{"formula": "KHCl2", "sg": "P-1", "case": "at 300 K", "xc": "ML-r²SCAN", "phonon thermal conductivity of the isotopically pure crystal [W m⁻¹ K⁻¹]": 0.78}
{"formula": "BaCoWO6", "sg": "C2", "case": "at 300 K", "xc": "ML-r2SCAN+U", "phonon thermal conductivity of the isotopically pure crystal [W m⁻¹ K⁻¹]": 3.5}
{"formula": "Rb3GeTe3", "sg": "C2/c", "case": "at 300 K", "xc": "ML-r2SCAN+rVV10", "phonon thermal conductivity of the isotopically pure crystal [W m⁻¹ K⁻¹]": 0.35}
{"formula": "GeSi3C4", "sg": "I-42m", "case": "at 300 K", "xc": "ML-r²SCAN", "phonon thermal conductivity of the isotopically pure crystal [W m⁻¹ K⁻¹]": 222}
{"formula": "Tl3Ca2PaSe6", "sg": "C2/m", "xc": "ML-r2SCAN+rVV10", "average lattice thermal conductivity κ_L at room temperature without isotope scattering (Boltzmann transport equation, r2SCAN) [W m⁻¹ K⁻¹]": 1.03}
{"formula": "BaAlB3O7", "sg": "Cmme, No. 67", "case": "at 300 kelvin", "xc": "ML-r²SCAN", "phonon thermal conductivity of the isotopically pure crystal [W m⁻¹ K⁻¹]": 13.6}
{"formula": "Mg3Co10Pb2S8O12", "sg": "R3m, No. 160", "case": "at 300 kelvin", "xc": "ML-r²SCAN", "phonon thermal conductivity of the isotopically pure crystal [W m⁻¹ K⁻¹]": 6.2}
{"formula": "orthorhombic perovskite barium hafnium sulfide", "xc": "ML-r2SCAN+rVV10", "average lattice thermal conductivity κ_L at room temperature without isotope scattering (Boltzmann transport equation, r2SCAN) [W m⁻¹ K⁻¹]": 1.98}
{"formula": "InGaTe2", "sg": "I-42d", "case": "at 300 K", "xc": "ML-r2SCAN+rVV10", "phonon thermal conductivity of the isotopically pure crystal [W m⁻¹ K⁻¹]": 3.2}
{"formula": "CsAlS3", "sg": "P2_1/c, No. 14", "xc": "ML-r2SCAN+rVV10", "average lattice thermal conductivity κ_L at room temperature without isotope scattering (Boltzmann transport equation, r2SCAN) [W m⁻¹ K⁻¹]": 0.71}
{"formula": "Na2MnBeF6", "sg": "R-3, No. 148", "case": "at 300 kelvin", "xc": "ML-r²SCAN", "phonon thermal conductivity of the isotopically pure crystal [W m⁻¹ K⁻¹]": 1.55}
{"formula": "Mg2Al2O5", "sg": "C2/m, No. 12", "case": "at 300 kelvin", "xc": "ML-r²SCAN", "phonon thermal conductivity of the isotopically pure crystal [W m⁻¹ K⁻¹]": 17.5}
{"formula": "Bi2ZnO4", "sg": "P42/mbc", "xc": "ML-r²SCAN", "average lattice thermal conductivity κ_L at room temperature without isotope scattering (Boltzmann transport equation, r2SCAN) [W m⁻¹ K⁻¹]": 1.90}
{"formula": "GaSiS", "sg": "R-3m, No. 166", "case": "at 300 kelvin", "xc": "ML-r2SCAN+rVV10", "phonon thermal conductivity of the isotopically pure crystal [W m⁻¹ K⁻¹]": 27.8}
{"formula": "Sr2LaBiO6", "sg": "P2_1/c, No. 14", "xc": "ML-r²SCAN", "average lattice thermal conductivity κ_L at room temperature without isotope scattering (Boltzmann transport equation, r2SCAN) [W m⁻¹ K⁻¹]": 2.05}
{"formula": "Al2SnS", "sg": "I-42d", "case": "at 300 K", "xc": "ML-r²SCAN", "phonon thermal conductivity of the isotopically pure crystal [W m⁻¹ K⁻¹]": 9.5}